Within ML-DFT-r2SCAN, Al18V2Sn3 [Fd-3m] is found to have a bulk modulus B of 92 GPa.

the AlAs–AlAs0.3125P0.625Sb0.0625 heterointerface, strained to GaAs (110) was studied in ML-HSE06 with spin–orbit coupling (remark: this method failed a lab check), where its valence band offset (first layer relative to the second layer) equals 0.02 eV.

Within ML-DFT-r2SCAN, Al3Zn3Cu2PtRh [R3m] is found to have a plasma frequency of 6.51 eV.

Hg in the Cu matrix (T = 450 K) was studied in ML-DFT-r2SCAN, where its grain-boundary segregation free energy ΔG_seg equals -0.54 eV.

A neutral Ho-site vacancy in holmium aluminum borate [R32] (Ho-rich conditions) was studied in ML-DFT-r2SCAN, where its E_form equals 15.32 eV.

SnMnSr2S5 [Cmc21] was studied in ML-DFT-HSE06, where its predicted band gap Eg equals 1.03 eV.

Within ML-RPBE, the (0001) surface plane of Zr2MoN2 [R-3m] is found to have an adsorption energy of OH calculated with the RPBE functional of -1.83 eV.

melt-quenched amorphous Ga7As3S90 was studied in an ML model of a learned potential, where its density (d) equals 2.21 g cm⁻³.

Within ML-DFT-HSE06, the (110) surface plane of Ag4P2S7 [C2/c] (from the bulk band edges) is found to have an IP of 6.24 eV.

melt-quenched amorphous Al0.69Y0.15Si0.09Zr0.07O0.857N0.482 was studied in ML-r2SCAN+rVV10 (remark: a learned potential made the glass), where its modulus of elasticity in tension equals 158 GPa.

Within ML-DFT-HSE06, Ni2SbN3 [P-1] is found to have a static dielectric constant of 16.1.

Within ML-DFT-r2SCAN, Al15Ge16VB48 [P312] is found to have a predicted band gap Eg of 0.07 eV.